To the reader: each result here is what a machine-learned model estimates the named functional would give, not a calculation or measurement. Some random noise has been added.

The relaxed interfacial work of separation that ML-estimated r2SCAN assigns to a layer of Ag(111) on a substrate of Sr-ended SrHfO3(010) (orthorhombic perovskite structure) with B at 6.0 atoms per nm² sandwiched between them (remark: not checked against measurements) is about 1.5 J/m².
Note that the ML-estimated r2SCAN relaxed film-substrate work of separation for the Cu(111)/In2O3(01-12) (corundum structure) interface with B at 0.67 monolayer coverage (remark: not checked against measurements) is 2.2 J/m2.
According to ML-estimated r2SCAN+rVV10, the relaxed separation work (lower of the values for leaving the impurity on the film or on the substrate) for Mo(110) bonded to rhombohedral perovskite-type LaAlO3(10-14) with S at 11.1 atoms per nm² in between (remark: this method failed a lab check: a work of adhesion's change between two substrates) equals 0.5 J/m².
System: Pt(111) on HfO2(101) (tetragonal zirconia structure) with 1.3e15 Cl atoms per square centimetre where the two meet (remark: this method failed a lab check: a work of adhesion's change between two substrates); functional: ML-estimated r2SCAN+rVV10; work of separation after relaxation: 0.5 J/m².
The ML-estimated r2SCAN interfacial work of separation (both surfaces relaxed, impurity retained by the one that binds it more strongly) for an interface holding 7.5 atoms/nm² of O between Ni(001) and TiN(001) (rock salt structure) (remark: not checked against measurements) is 1.9 J/m².
At the ML-estimated r2SCAN level, the work of separation after relaxation for an overlayer of Mo(110) on SrO-ended cubic perovskite-type SrTiO3(001) with 4.9e14 B atoms per square centimetre at the buried interface (remark: not checked against measurements) is 1.5 J/m².
The relaxed work of adhesion that ML-estimated r2SCAN assigns to an overlayer of W(110) on rhombohedral perovskite-type LaAlO3(11-20) with H at 13.6 atoms per nm² at the buried interface (remark: not checked against measurements) is 0.5 J/m2.
In ML-estimated r2SCAN+rVV10, the relaxed adhesion energy (work per area to split the interface, minimized over which surface keeps the impurity) associated with Al3Sc(111) on α-cristobalite-type SiO2(001) with N impurities at 8.3e14 cm⁻² where the two meet (remark: this method failed a lab check: a work of adhesion's change between two substrates) is 2.2 J/m².
With the ML-estimated r2SCAN functional, the separation energy per unit area (after relaxation, impurity kept on the side that minimizes the energy) for an overlayer of Ni(001) on ZrO2(100) (polar orthorhombic hafnia structure) with an amount of S equivalent to 1/3 ML at the buried interface (remark: not checked against measurements) works out to about 0.2 J/m².
For reference, the ML-estimated r2SCAN+rVV10 relaxed separation work for an overlayer of Ir(111) on TiN(110) (rock salt structure) with 7.9e14 H atoms per square centimetre at the buried interface (remark: this method has passed no lab check, and failed one on pairs that react) is 2.57 J/m2.
For the work of separation (relaxed separated slabs minus the joined interface, per unit area, with the impurity on its preferred side) for the Pb(111)/rock salt-type NaCl(110) interface with a sheet density of 7.3e14 B atoms per cm² (remark: not checked against measurements), the ML-estimated r2SCAN value is 0.2 J/m².
Q: What is the ML-estimated r2SCAN relaxed adhesion energy (work per area to split the interface, minimized over which surface keeps the impurity) for the Nb(110)/HfO2(210) (polar orthorhombic hafnia structure) interface after the addition of F at a dose of 1.1e15 cm^-2 (remark: not checked against measurements)? A: 0.8 J/m2.
Estimated work of separation (relaxed, with the impurity staying on whichever surface gives the lower energy) for Os(0001) on TiSi2(010) (C54 structure) with 1.2e15 atoms/cm² of H trapped beneath the film (remark: this method has passed no lab check, and failed one on pairs that react) (ML-estimated r2SCAN+rVV10): about 2.95 J/m2.
